Estimates, from a fitted model

The ML-estimated shear modulus G of MnZn<sub>2</sub>AgCl<sub>7</sub> is 8.2 GPa (room temperature).

The ML-estimated shear modulus of Zr<sub>5</sub>Co<sub>6</sub> (room temperature) is 43 GPa.

Ti<sub>3</sub>Si<sub>0.51</sub>Ge<sub>0.49</sub>C<sub>2</sub> (P6<sub>3</sub>/mmc) has an ML-estimated shear modulus μ of 130 GPa at room temperature.